ML estimates for real and hypothetical materials

O5Sb2Si in No. 36 was studied in ML-HSE06, where its optical permittivity ε_opt equals 3.83.
Within ML-HSE06, F3Mn2O in No. 62 is found to have an optical permittivity ε_opt of 3.32.
Within ML-r²SCAN, YF3 in Cmcm is found to have a high-frequency dielectric constant ε∞ (r2SCAN) of 2.47.
B2CuO6Pb2 in No. 14 was studied in ML-r2SCAN and HSE06, where its optical permittivity ε_opt equals 4.10.
Within ML-HSE06, CdCN3H6Cl3 in No. 15 is found to have an optical permittivity ε_opt of 2.77.
Within ML-HSE06, MgO3Pt in No. 14 is found to have an optical permittivity ε_opt of 5.54.
Within ML-r2SCANh, Ba4MgO5 in No. 156 is found to have an optical permittivity ε_opt of 3.57.
Within ML-r²SCAN, Mn2O5S5Sr4Y2 in No. 36 is found to have a high-frequency dielectric constant ε∞ (r2SCAN) of 5.34.
SrLaPSe in R3m was studied in ML-r2SCAN and HSE06, where its optical permittivity ε_opt equals 7.04.
AgS2Y in No. 113 was studied in ML-HSE06, where its optical permittivity ε_opt equals 6.39.
Cd14SiTe16 in No. 8 was studied in ML-r²SCAN, where its optical permittivity ε_opt equals 7.68.
Within ML-r2SCAN+U and HSE06, Mg6Al3BN8 in Pbcn is found to have an optical permittivity ε_opt of 4.23.
Within ML-r2SCAN and r2SCAN+rVV10, MgZnO2 in P-4m2 is found to have an optical permittivity ε_opt of 3.44.
Fe3NdO6 in No. 14 was studied in ML-HSE06, on the structure from r2SCAN, where its ion-clamped dielectric constant from the HSE06 hybrid functional equals 5.37.
Within ML-HSE06, CrK3MnO8 in No. 160 is found to have an optical permittivity ε_opt of 2.90.
CdGa2Sb2Te2Zn in No. 24 was studied in ML-r²SCAN, where its optical permittivity ε_opt equals 11.8.
B3FeO6 in No. 194 was studied in ML-PBEsol+U, on the structure from r2SCAN+U, where its optical permittivity ε_opt equals 3.58.
Ag2CdSeSiTe3 in No. 8 was studied in ML-r2SCAN and r2SCAN+rVV10, where its optical permittivity ε_opt equals 8.8.
Cu2S3Zr in No. 12 was studied in ML-HSE06, where its optical permittivity ε_opt equals 7.88.
Within ML-r²SCAN, Al14O32Zn11 in No. 5 is found to have a high-frequency dielectric constant ε∞ (r2SCAN) of 3.27.
CaFeO6SnY in No. 7 was studied in ML-r2SCAN+U and HSE06, where its optical permittivity ε_opt equals 4.28.
CsPS3 in No. 62 was studied in ML-HSE06, where its optical permittivity ε_opt equals 3.53.
Within ML-HSE06, BiSbO4 in Pnc2 is found to have an optical permittivity ε_opt of 4.72.
CoGa2O6Ti in No. 15 was studied in ML-r2SCAN+U, where its optical permittivity ε_opt equals 4.61.